Machine-learning estimates, not calculations

surrogate r2SCAN+rVV10 gives a Sc5Ge3(0001)/ZrTe5(010) stack an interface separation energy of 1.87 J/m2.
surrogate r2SCAN+rVV10 gives an In(101)/NdMg2(111) stack an interface separation energy of 1.89 J/m2.
surrogate r2SCAN+rVV10 predicts that a RbHoS2(10-14)/Ca2SiO4(010) stack has an interface separation energy of 0.9 J/m2.
surrogate r2SCAN+rVV10 predicts that an ErMg(111)/LaGaO3(110) stack (remark: this method failed a lab check: work of separation) has an interface separation energy of 2.67 J/m2.
surrogate r2SCAN+rVV10 predicts that a GaP(110)/SrTa2O6(001) stack has an interface separation energy of 0.56 J/m2.
surrogate r2SCAN+rVV10 gives P63/mmc Zr3Al3C5(0001) on P63mc MoN(11-20) an interface separation energy of 3.41 J/m2.
surrogate r2SCAN+rVV10 gives an YSi(001)/PrMg2(111) stack an interface separation energy of 1.83 J/m2.
surrogate r2SCAN+rVV10 predicts that a Hf2Ge(211)/Li(110) stack has an interface separation energy of 1.86 J/m2.
surrogate r2SCAN+rVV10 predicts that a Pb(111)/MoSi2(110) (molybdenum disilicide structure) stack (remark: this method has passed no lab check, and failed one on pairs that react) has a work of interfacial separation per unit area of 1.45 J/m2.
surrogate r2SCAN+rVV10 gives a Zr3O(0001)/AlGaN2(100) [wurtzite (11-20)] stack (remark: this method failed a lab check: work of separation) an interface separation energy of 3.45 J/m2.
surrogate r2SCAN+rVV10 predicts that an YH2(111)/HfGe2(010) stack has an interface separation energy of 2.24 J/m2.
surrogate r2SCAN+rVV10 gives CuAu(101) on BeAl2O4(100) (olivine structure) (remark: this method failed a lab check: a work of adhesion's change between two substrates) a work of interfacial separation per unit area of 1.34 J/m2.
surrogate r2SCAN+rVV10 gives a Ti2N(111)/ZrOS(100) stack (remark: this method failed a lab check: work of separation) an interface separation energy of 3.03 J/m2.
surrogate r2SCAN+rVV10 predicts that an Y(0001)/Ti2N(111) (anti-rutile structure) stack (remark: this method has passed no lab check, and failed one on pairs that react) has a work of interfacial separation per unit area of 2.53 J/m2.
surrogate r2SCAN+rVV10 predicts that a Bi2O2S(021)/Te(10-10) stack has an interface separation energy of 0.3 J/m2.
surrogate r2SCAN+rVV10 gives a HfSe3(001)/NaMgF3(010) stack an interface separation energy of 0.27 J/m2.